Properties predicted by machine learning for possibly hypothetical materials

ML-r²SCAN gives Ga2SrP2(201) surface (P-42_1m, #113) (from the bulk band edges) an ionization potential (IP) of 3.70 eV.
ML-r2SCAN+rVV10 with HSE06 band edges predicts that tetragonal PbClF(001) on a tetragonal Sr3Ti2O7(001) substrate has a valence band discontinuity ΔEv (positive if higher in PbClF) of -2.77 eV.